Machine-learning estimates, not calculations

We ran surrogate r2SCAN+rVV10 on monoclinic Nb2Se3(10-1) with a cubic Na(110) overlayer and found that its ideal work of separation is 1.16 J m-2.